## CdHf on amorphous HfO2 with 2 O/nm² between them
ML-r2SCAN results
remark: a learned potential made the glass
unrelaxed work of adhesion: 3.10 J/m²

## Ag8As (Cmcm, orthorhombic)
ML-r2SCAN results
rigidity modulus: 23.4 GPa

## TiAl2CaO6 (P21/c, monoclinic)
ML-HSE06 results
high-frequency dielectric constant: 3.47

## Sn14H20N2O3S (P-1, triclinic)
ML-r2SCAN+rVV10 results
average electron effective mass: 0.90 m_e

## a-Ni30Cu28Zr23P19
ML-r2SCAN results
remark: a learned potential made the glass; the modulus is about 15% above a fully relaxed glass's
Young's modulus of elasticity: 121 GPa

## AlPtSr(110) surface (P213, cubic)
ML-RPBE results
RPBE ΔE_ads(*C): 3.02 eV

## delafossite PtCoO2 (01-12) on trigonal AgScSe2 (0001)
ML-r2SCAN+rVV10 with HSE06 band edges results
remark: this method failed a lab check
n-SBH: 1.32 eV

## SnGaIn2AlO7(100) surface (C2/m, monoclinic)
ML-r2SCAN results
r²SCAN ΔE_ads(O): 2.48 eV

## Ni6Y2B(111) surface (Fm-3m, cubic)
ML-r2SCAN results
work function: 3.95 eV

## AuGdSrTe3 (Cmcm, orthorhombic)
ML-r2SCAN results
high-frequency dielectric constant: 9.1

## Sc2BaS4(210) surface (Pnma, orthorhombic)
ML-r2SCAN results
surface energy: 0.64 J/m²

## Ge/Ga0.0625Al0.9375As interface grown on Si(001)
ML-HSE06 + spin-orbit coupling results
remark: this method failed a lab check
valence band lineup (Ge measured from Al0.9375Ga0.0625As): 1.21 eV

## TiBa3O5 (I4/mcm, tetragonal), Al at the Ti position (Al_Ti)
ML-r2SCAN+rVV10 with HSE06 band edges results
remark: further charges may be stable
(0/1−) thermodynamic transition level above the valence band edge: 0.66 eV

## InCuGeS4 (I-4, tetragonal), N at the S position (N_S)
ML-r2SCAN with HSE06 band edges results
remark: further charges may be stable
(0/1−) thermodynamic transition level above the valence band edge: 1.14 eV

## bilayer NbOsI4
ML-r2SCAN+rVV10 results
remark: this method failed a lab check
W_sep: 0.257 J/m²

## SrCu3Ti4O12 (Im-3)
ML-r2SCAN results
average electron effective mass: 1.84 m_e

## orthorhombic CaSO4 (010)/hexagonal WSe2 (0001) stack
ML-r2SCAN+rVV10 results
remark: this method failed a lab check
ideal work of separation: 0.27 J/m²

## SnRu5Ta4 (P4/mmm, tetragonal)
ML-r2SCAN results
bulk resistivity at room temperature: 63 μΩ-cm

## H14SeN16O3F2 (P1, triclinic)
ML-r2SCAN+rVV10 results
estimated E_gap: 3.72 eV

## C (P63/mmc, hexagonal), Pd at infinite dilution
ML-r2SCAN+rVV10 results
enthalpy of solution from the pure element: 6.15 eV

## Fm-3m Rh(100) on Pnma TiSi(001), fit 2
ML-r2SCAN+rVV10 results
remark: this method failed a lab check
ideal work of separation: 5.12 J/m²

## Cd0.625Zn0.375Se/Zn0.25Cd0.1875Mg0.5625Se interface grown on GaAs(001)
ML-HSE06 + spin-orbit coupling results
remark: this method failed a lab check
valence band lineup (Zn0.375Cd0.625Se measured from Zn0.25Cd0.1875Mg0.5625Se): 0.49 eV

## Ti3V3Ir2 (Pmm2)
ML-r2SCAN results
formation energy from the elements: -0.57 eV/atom

## TiLaCa2O6 (Pc, monoclinic)
ML-r2SCAN and HSE06 results
high-frequency dielectric constant: 4.51

## Ca2PGeN(100) surface (P21/m, monoclinic)
ML-r2SCAN results
surface energy: 0.56 J/m²

## Be8Ta8Y7SbO40 (I4/mmm, tetragonal)
ML-r2SCAN results
isotope-pure κ_ph at T = 300 K, averaged over directions (BTE, r2SCAN): 3.3 W/mK

## pyrochlore Sn2Lu2O7
ML-r2SCAN results
average linear thermal expansion coefficient at 300 K: 9.1 ppm/°C

## SrCa5S6 (P1, triclinic)
ML-r2SCAN results
static relative permittivity: 11.2

## Nb(110) on TaN(110) (rock salt structure)
ML-r2SCAN+rVV10 results
remark: this method failed a lab check
ideal work of separation: 4.41 J/m²

## Be3Cs4O5 (C2/c, monoclinic), neutral vacant O site (Va_O), under oxygen-rich conditions
ML-r2SCAN results
energy of formation: 6.16 eV

## TiNb4Hg7Pt14O47 (Pmm2), (001) surface
an ML model of the study of adsorption in HSE06 (starting from r2SCAN's structures) results
OH adsorption energy (HSE06): 1.40 eV

## HgY3Ga(100) surface (Cmcm, orthorhombic)
ML-r2SCAN results
work function: 3.40 eV